Neither calculated nor measured, every value below is a machine-learned model's estimate of what the named method would find. Some random noise has been added.

The ML-predicted HSE06 hybrid DFT data give the overall binding energy for the vacancy-dopant cluster Al2Se2V in Si (remark: all defects neutral) as 7.3 eV.
For an iron interstitial complexed with a vanadium interstitial in Si, the binding energy of the complex (neutral pair from neutral constituents, energy cost of separating the pair) expected from ML-predicted HSE06 hybrid DFT is 1.70 eV.
Within the ML-predicted HSE06 hybrid DFT approximation, the pairing energy for neutral pair from neutral constituents (> 0 is attractive) for the complex formed by beryllium incorporated on the silicon sublattice and beryllium incorporated on the silicon sublattice in zinc blende Si0.5Ge0.5 (F-43m, no. 216, modeled as an ordered alloy) takes the value 0.4 eV.
Based on ML-predicted HSE06 hybrid DFT, the total neutral-cluster binding energy for a cluster of three Ge and one B substituted next to a vacancy in diamond cubic Si is estimated at about 2.17 eV.
Entry for a Sn–Nb defect pair (Sn_{Ge}–Nb_{Si}) in zinc-blende Si0.5Ge0.5 (ordered mixed crystal): ML-predicted HSE06 hybrid DFT E_b (neutral pair from neutral constituents, > 0 is attractive) = about 0.5 eV.
Here the trap binding energy (last interstitial only, all species neutral, positive if trapped) for interstitial Hf added to a monovacancy with one Be substituted in its first shell in α-Ge is given by ML-predicted HSE06 hybrid DFT as 3.72 eV.
The ML-predicted HSE06 hybrid DFT association energy for neutral pair from neutral constituents (isolated defects minus complex) for the (La_Si + Fe_Si) complex in Si-I is 2.06 eV.
System: an interstitial C atom added to a cluster of three B substituted next to a vacancy in Si (elemental silicon) (remark: all defects neutral); functional: ML-predicted HSE06 hybrid DFT; interstitial trapping energy: 3.4 eV.
The value we adopt for the ML-predicted HSE06 hybrid DFT overall binding energy of a complex of one vacancy and two Sn and two In on adjoining lattice sites in Ge (remark: all defects neutral) is 3.18 eV.
